The (100) surface of Ca2Ge3O8 [Pmn21] was studied in ML-DFT-r2SCAN, where its γ_surf equals 1.0 J m-2.

glassy In0.78Ge0.22O1.61 was studied in ML-r2SCAN+rVV10 (remark: a learned potential made the glass), where its mass density ρm equals 6.4 g/cm3.